These calculated values have been blurred a little, so none is exact

Q: What does approximate hybrid DFT (HSE06) give for the Ta(Zr)–O(i) complex in baddeleyite (O2Zr)?
A: The binding energy of the complex for neutral pair from neutral constituents (positive means attraction) is 1.4 eV.

Q: What does approximate hybrid DFT (HSE06) give for the Li(Zn)–Sn(In) complex in GaInO4Zn (P2/m) (ordered mixed crystal)?
A: The binding energy of the complex for (Li(Zn)–Sn(In))^+1 from Li(Zn)^0 + Sn(In)^+1 (positive means attraction) is -0.09 eV.

Q: What does approximate hybrid DFT (HSE06) give for Al on Sn's site next to Al on Sn's site in rutile SnO2 (P42/mnm)?
A: The binding energy of the complex for neutral pair from neutral constituents (positive means attraction) is 0.09 eV.

Q: What does approximate hybrid DFT (HSE06) give for Ta on Hf's site next to Y on Hf's site in monoclinic HfO2 (P21/c)?
A: The binding energy of the complex for (Ta(Hf)–Y(Hf))^0 from Ta(Hf)^+1 + Y(Hf)^-1 (positive means attraction) is 0.49 eV.

Task: estimate the approximate hybrid DFT (HSE06) result for N on O's site next to N on O's site in HfSiO4 (I41/amd).
Answer: binding energy of the complex for neutral pair from neutral constituents (positive means attraction) 1.96 eV

Task: estimate the approximate hybrid DFT (HSE06) result for Mg on In's site next to N on O's site in bixbyite In2O3 (Ia-3).
Answer: (+1/−1) level relative to the valence band maximum 2.52 eV

Q: What does approximate hybrid DFT (HSE06) give for the Be(Al)–Sc(Al) complex in 2H-AlN?
A: The binding energy of the complex for (Be(Al)–Sc(Al))^+1 from Be(Al)^0 + Sc(Al)^0 + h⁺ (positive means attraction) is 0.25 eV.

Q: What does approximate hybrid DFT (HSE06) give for Si on La's site next to a vacancy of O in hexagonal La2O3 (P-3m1)?
A: The binding energy of the complex for neutral pair from neutral constituents (positive means attraction) is 0.38 eV.

Q: What does approximate hybrid DFT (HSE06) give for the Ge(Al)–V(O) complex in α-Al2O3 (R-3c) (remark: Ge_Al–v_O can rearrange into a lower defect)?
A: The binding energy of the complex for neutral pair from neutral constituents (positive means attraction) is 2.23 eV.

Q: What does approximate hybrid DFT (HSE06) give for the V(O)–H(i) complex in alpha-quartz O2Si (P3221)?
A: The binding energy of the complex for (V(O)–H(i))^-1 from V(O)^0 + H(i)^-1 (positive means attraction) is 0.72 eV.

Q: What does approximate DFT (r2SCAN) give for P interstitial migration in F3Y (Pnma) (orthorhombic, net charge +5) (remark: 1 of the search's elastic bands or relaxations gave no result, which could hide a lower path)?
A: The migration energy along [0 1 0] is 2.31 eV.

Task: estimate the approximate hybrid DFT (HSE06) result for Ga interstitial migration in N4Si3 (P63/m) (β-phase, singly positive).
Answer: migration energy along [0 0 1] 0.04 eV